Learned estimates of DFT results for possibly hypothetical materials (not first-principles results).

ML-r²SCAN gives K3AuPb4 [Pmmn] a shear modulus μ of 7.1 GPa.